Estimated by a model fitted to DFT

## F-43m NdPdBi(100) on Fm-3m Li2Te(110)
ML-r²SCAN+rVV10 results
work of separation: 0.66 J/m²

## In4Se3(010)/GaAs(100) junction
ML-r²SCAN+rVV10 results
work of separation: 0.5 J/m²

## LaGaO3(120) (orthorhombic perovskite type)/Pt3Sn(111) interface
ML-r²SCAN+rVV10 results
remark: this method failed a lab check: a work of adhesion's change between two substrates
work of separation: 1.31 J/m²

## MoP2(010)/YCuS2(100) junction
ML-r²SCAN+rVV10 results
remark: this method failed a lab check: work of separation
work of separation: 0.53 J/m²

## Cu2SnTe3(121)/Zn2PN3(100) junction
ML-r²SCAN+rVV10 results
remark: this method failed a lab check: work of separation
work of separation: 0.69 J/m²

## Tl(10-10)/Ga2Te5(100) junction
ML-r²SCAN+rVV10 results
remark: this method failed a lab check: work of separation
work of separation: 0.55 J/m²

## CoPt(001)/Th(100) junction
ML-r²SCAN+rVV10 results
work of separation: 4.47 J/m²

## ThN(111)/SnSe(100) [Pnma] junction
ML-r²SCAN+rVV10 results
remark: this method failed a lab check: work of separation
work of separation: 1.77 J/m²

## HoHg(110)/Nb5Ge3(110) junction
ML-r²SCAN+rVV10 results
work of separation: 2.92 J/m²

## R-3 BiI3(0001) on F-43m ZnS(100)
ML-r²SCAN+rVV10 results
work of separation: 0.3 J/m²

## LaZn5(11-21)/α-W(100) junction
ML-r²SCAN+rVV10 results
work of separation: 3.69 J/m²

## P63/mmc Zr(0001) on R-3c CaCO3(10-14)
ML-r²SCAN+rVV10 results
remark: this method failed a lab check: work of separation
work of separation: 1.11 J/m²